Properties predicted by machine learning for possibly hypothetical materials:

Task: estimate the ML-DFT-r2SCAN result for NdSmAl2H6N6 (Cc).
Answer: Young modulus 109 GPa

Q: What does ML-DFT-r2SCAN give for ScGaAl₂O₆ (Ima2, #46)?
A: The Young modulus is 262 GPa.

Task: estimate the ML-DFT-r2SCAN result for RbSbO₃ (Cmcm, #63).
Answer: Young modulus 112 GPa

Q: What does ML-DFT-r2SCAN give for PdZn₂Ag₆ (Immm, #71)?
A: The Young modulus is 80 GPa.

Q: What does ML-DFT-r2SCAN give for Nb₄AlC₂As (P6̄m2, #187)?
A: The Young modulus is 297 GPa.

Q: What does ML-r2SCAN+rVV10 give for Na₃La₃Hf₉V₂Bi₁₆ (C2/m, #12)?
A: The Young modulus is 80 GPa.

Q: What does ML-r2SCAN+rVV10 give for Rb₂PbZnS₄ (I4̄2m, #121)?
A: The Young modulus is 41.8 GPa.

Task: estimate the ML-r2SCAN+rVV10 result for KMgBr₃ (P6₃/mmc, #194).
Answer: Young modulus 19.7 GPa

Q: What does ML-DFT-r2SCAN give for LaRuInH2 (P63/mmc)?
A: The Young modulus is 76 GPa.

Q: What does ML-DFT-r2SCAN give for Ca₂Pd₄Th₃ (Cmce, #64)?
A: The Young modulus is 55 GPa.

Q: What does ML-r2SCAN+rVV10 give for Y₃GaSe₆ (Cmc2₁, #36)?
A: The Young modulus is 76 GPa.

Q: What does ML-DFT-r2SCAN give for CsC₆O₃TaH₄ (P2₁/c, #14)?
A: The Young modulus is 15.2 GPa.

Task: estimate the ML-DFT-r2SCAN result for Ga₂Cu₃₃SiPd₂ (I4/mmm, #139).
Answer: Young modulus 144 GPa

Q: What does ML-DFT-r2SCAN give for Ba₂ZnHf₇ (P4mm, #99)?
A: The Young modulus is 70 GPa.

Task: estimate the ML-DFT-r2SCAN result for Zr2CuAu (P4mm).
Answer: Young modulus 145 GPa

Q: What does ML-DFT-r2SCAN give for Mg₃₆Bi₁₂Pb₁₁ (P4/mmm, #123)?
A: The Young modulus is 52 GPa.